Estimates from a network trained on simulations for possibly hypothetical materials (not calculations):

With ML-r2SCAN, we obtain for Rh3MnTi8 (C2/m) a plasma frequency of 3.0 eV.
With ML-r2SCAN, we obtain for Pt26Pd13In12Y18 (Im-3m) a plasma frequency of 2.6 eV.
With ML-r2SCAN, we obtain for HfZrGa (P63/mmc) a plasma frequency of 4.3 eV.
Calculations on Sn4Au3Rb (P4/mmm) with ML-r2SCAN yield a plasma energy in r2SCAN of 5.2 eV.